Predictions of a model fitted to DFT.

compound	theory	remark	Schottky barrier height for electrons [eV]
CrSb (10-10) (P63/mmc)/CrGeTe3 (0001) (R-3)	ML-r²SCAN+rVV10 with HSE06 band edges	this method failed a lab check	0.37
MgB2 (10-11) (P6/mmm)/K2S (111) (Fm-3m)	ML-r²SCAN+rVV10 with HSE06 band edges	this method failed a lab check	0.73
Th (100) (Fm-3m)/Ca2Si (100) (Pnma)	ML-r²SCAN+rVV10 with HSE06 band edges	this method failed a lab check	0.07
P63/mmc Re(10-10) on Pnnm RuAs2(001)	ML-r²SCAN+rVV10 with HSE06 band edges	this method failed a lab check	0.57
Pnma IrGe(101) on I-4 ZnGa2Se4(100)	ML-r²SCAN+rVV10 with HSE06 band edges	this method failed a lab check	1.44
Ti2AlN (0001) (P63/mmc)/CuCl (110) (F-43m)	ML-r²SCAN+rVV10 with HSE06 band edges	this method failed a lab check	0.85
NbN (100) (Fm-3m)/Tb2O2Te (103) (I4/mmm)	ML-r²SCAN+rVV10 with HSE06 band edges	this method failed a lab check; 4f levels left out	0.35
TiN (100) (Fm-3m)/ZnAl2Te4 (100) (I-4)	ML-r²SCAN+rVV10 with HSE06 band edges	this method failed a lab check	0.96